amorphous gallium-germanium-tellurium-sulfur (19 at.% Ga, 27 at.% Ge, 6 at.% Te and 48 at.% S) / ML-DFT-HSE06 (remark: a learned potential made the glass) / predicted bandgap without tail states: 2.2 eV
a-Al15.7Sc14.8Mg11.9O57.6 / ML-DFT-HSE06 (remark: a learned potential made the glass) / predicted Eg including tail states: 5.1 eV